C12H20N12K2NiO18 (P-1, triclinic)
functional: ML-r²SCAN+rVV10 shifted to the HSE06 gap
estimated energy difference ΔE (absorption onset minus band gap): 0.78 eV